Compound	Space group	Functional	Estimated band gap Eg [eV]
AlScSi2	No. 119	ML-r²SCAN	0.00